In33.1Zn4.1Ga3.7O59.2 glass was studied in ML-r²SCAN+rVV10 (remark: a learned potential made the glass), where its formation energy equals -1.8 eV/atom.
Within ML-r²SCAN+rVV10, double-layer TaSe2Br2 (remark: this method failed a lab check) is found to have a work of separation of 0.23 J/m².
Within ML-r²SCAN+U, a (01-15)-oriented RaNi2(AsO4)2 surface (R-3, rhombohedral) (from the bulk band edges) is found to have an ionization energy of 7.6 eV.
Rh3Zn2Ga (Cmmm) was studied in ML-r²SCAN, where its plasma frequency equals 6.1 eV.
Within ML-r²SCAN, a (0001)-oriented Sc4Sn2Bi2PbSe12 surface (R-3m, rhombohedral) is found to have an ionization energy of 5.7 eV.
Within ML-r²SCAN, TaSiAsSe glass (atomic ratio Ta:Si:As:Se = 28:26:18:28) (remark: a learned potential made the glass) is found to have a static dielectric constant of 16.
Within ML-HSE06 + SOC, the interface of ZnCdSe (Zn content 43.75%) with ZnCdSe (Zn content 6.25%) (substrate: InP(001)) (remark: this method failed a lab check) is found to have an electron barrier from the first layer into the second of -0.3 eV.
Within ML-r²SCAN, a (111)-oriented Ca2SnO4 surface (Pbam, orthorhombic) is found to have an ionization energy of 5.0 eV.
ordered K2Rb1.5Na0.5ZrPo4 (R32, rhombohedral) (temperature: 300) was studied in ML-r²SCAN, where its mean lattice thermal conductivity with one isotope of each element at 300 K by the Boltzmann equation in r2SCAN equals 0.27 W/(m K).
GeSbTeS glass (atomic ratio Ge:Sb:Te:S = 10:15:60:15) was studied in ML-r²SCAN+D3 (remark: a learned potential made the glass), where its formation energy equals 0.0 eV/atom.
Sn2SbSe4 (Fdd2, orthorhombic) was studied in ML-HSE, where its estimated band gap equals 0.0 eV.
CsK3Cd2Sn2 (Pm) was studied in ML-HSE, where its estimated band gap equals 0.5 eV.